# Predictions of a model fitted to DFT for possibly hypothetical materials (not simulated directly)

Within ML-r2SCAN+rVV10 and r2SCAN, Au2K2S4Sn (P-1) is found to have a polaron binding energy for holes of 60 meV. Within ML-r2SCAN, GaLiO18Sr2Zr7 (R-3) is found to have a polaron binding energy for holes of 397 meV. GeMn2Se4 (I-4) was studied in ML-r2SCAN+rVV10 and r2SCAN, where its polaron binding energy for holes equals 23.8 meV. AgH2NS2Si (I-42d) was studied in ML-r2SCAN, where its polaron binding energy for holes equals 93 meV. NNa3 (P63/mmc) was studied in ML-r2SCAN, where its polaron binding energy for holes equals 145 meV. Dy2Na2S6Sr3Te (P-1) was studied in ML-r2SCAN+rVV10 and r2SCAN, where its polaron binding energy for holes equals 80 meV. C2GeS6 (R3) was studied in ML-r2SCAN+rVV10 and r2SCAN, where its polaron binding energy for holes equals 49 meV. Ba24MnO32Sr7 (R3m) was studied in ML-r2SCAN, where its polaron binding energy for holes equals 280 meV.